Estimates, from a fitted model

Columns: ML-estimated band gap [eV]; ML-estimated volume per atom [Å³]
HgSc2O4: 3.61, 12.9
K4Ag9Sb4S2.4O9.6: 2.14, 19.0
Rb1.54Cu1.33Ti6.67O16: 2.18, 12.5
Zn0.89Mn0.11S: 3.45, 19.9
Li5SmSe4: 2.63, 20
Ba0.6Sr0.4O [Fm-3m]: 4.57, 19.4
KSe3: 1.61, 29
Ce0.9Eu0.1GeKSe4: 1.93, 29
SeCO2: 3.56, 16.5
Tl0.4In0.8Pb0.6Se2: 1.22, 28
Sr2Ga2Se5: 2.44, 27
Sb2S0.2Se2.8: 1.16, 27
Rb4SrPd2Br14: 1.61, 33
RbBaCr3F12: 3.87, 14.4
S0.8O0.2: 2.68, 23
LiSb(PS3)2: 2.42, 23
Ge0.97Si0.03Se2: 2.33, 28
KInW2Se2O12: 3.81, 15.1
K3Te11Mo3: 0.65, 33
WO2.8F0.2 [Pm-3m]: 3.20, 13.6
KH7C2O4Cl2: 6.67, 11.8
K2Mg3Sn2S8: 2.75, 25
CuVN2: 0.82, 10.8
Ag2CdSnO2Se2: 1.25, 19.9